Machine-learning estimates, not calculations

surrogate r2SCAN+rVV10 gives CoSn2 (110) (I4/mcm) deposited on NaN3 (11-20) (R-3m) (remark: this method failed a lab check: work of separation) a work of separation of 0.38 J/m².